Machine-learning estimates, not calculations

surrogate r2SCAN+rVV10 run on Y2C(0001)/Mo2N(001) interface finished: work of separation = 2.82 J/m²
surrogate r2SCAN+rVV10 run on Li2Te(111)/BaH2(001) interface finished: work of separation = 0.62 J/m²
surrogate r2SCAN+rVV10 run on ZrPtGe(100)/HfH2(112) interface finished: work of separation = 2.79 J/m²
surrogate r2SCAN+rVV10 run on I41/amd Sn(110) on I4/mmm Ba2ZrO4(001) (remark: this method failed a lab check: work of separation) finished: work of separation = 0.65 J/m²